Properties predicted by machine learning for known or invented materials (not simulated directly):

Task: estimate the ML-r2SCAN result for NbNiH2IrRu7 (space group I4/mmm).
Answer: predicted band gap with spin-orbit coupling 0.00 eV